Surrogate-model predictions

Within ML-predicted HSE06 hybrid DFT, interstitial Be next to interstitial vanadium (V, which isn't a vacancy) in monoclinic HfO2 (P21/c) is found to have an Eb for Be_i[0] + vanadium_i[+] → (Be_i-vanadium_i)[+] (positive means attraction) of 1.03 eV.